Estimated by a model fitted to DFT

At the ML-HSE06 level, Sn substituting Cd and migrating via a Cd vacancy in charge state 0 in zinc-blende CdTe shows a migration barrier of 1.81 eV. At the ML-estimated DFT-HSE06 level, the vanadium–vacancy pair moving on the C sublattice in 3C-silicon carbide (F-43m) (charge state -2) shows a migration barrier of 4.55 eV.